formula & symmetry & functional & direction-averaged linear expansion coefficient αL(300 K) computed with the r2SCAN functional [ppm/°C] \\
\hline
Y2Cu5Be2Al3 & No. 12 & ML-r²SCAN, quasi-harmonic to first order & 12 \\